Tm₂.₉₈Dy₀.₀₂Fe₂₉Ge₄B₁₀ (P4/nmm) is described by an ML-estimated a-axis length of 10.09 Å.